Surrogate-model predictions

When B on Si's site next to Fe on Si's site in α-quartz SiO2 (P3221) is calculated with ML-HSE06 (remark: shallow levels aren't counted), the (-/0) acceptor level above the valence band is 2.29 eV. We ran ML-predicted HSE06 on substitutional antimony next to a vanadium interstitial in elemental silicon (remark: shallow levels aren't counted) and found that its (+/2+) double donor level above the valence band is 0.63 eV. When the iron–lanthanum complex (FeAl–LaAl) in α-aluminum(III) oxide (R-3c, No. 167) is calculated with ML-HSE06, the binding energy for E_F at midgap (> 0 is attractive) is 0.31 eV. We ran ML-predicted HSE06 on the boron–vacancy pair (BC–VC) in diamond (carbon) and found that its binding energy for neutral defects (> 0 is attractive) is 3.88 eV. We ran ML-HSE06 on the tantalum–nitrogen complex (Ta_Ga–N_i) in gallium mononitride (remark: shallow levels aren't counted) and found that its (0/+) donor level above the valence band is 2.87 eV. We ran ML-predicted HSE06 on the sulfur–yttrium complex (SO–YHf) in monoclinic hafnium(IV) oxide (remark: shallow levels aren't counted) and found that its (-/+) transition level above the valence band is 2.29 eV. When C on La's site next to interstitial Cu in hexagonal La2O3 (P-3m1) is calculated with surrogate HSE06 (remark: shallow levels aren't counted), the (4-/3-) transition level above the valence band is 4.16 eV. We ran ML-predicted r2SCAN on diffusion of the C_P-V_P complex in gallium monophosphide (2+ charge state) and found that its migration barrier is 2.41 eV. When diffusion of the W_Si-V_Si complex in 3C-carborundum (1- charge state) is calculated with ML-r2SCAN, the migration barrier is 3.99 eV. We ran ML-predicted r2SCAN on diffusion of the As_O-V_O complex in tetragonal zirconium(IV) oxide (1+ charge state) and found that its migration barrier is 2.08 eV. When the beryllium–tin complex (BeTi–SnTi) in rutile titanium(IV) oxide is calculated with surrogate HSE06 (remark: shallow levels aren't counted), the (2-/0) transition level above the valence band is 0.7 eV. When the lanthanum–sulfur complex (LaY–SO) in cubic yttrium sesquioxide is calculated with ML-estimated HSE06, the binding energy for La_Y (q = 0) + S_O (q = 0) ⇌ (La_Y–S_O) (q = 0) (> 0 is attractive) is 0.12 eV.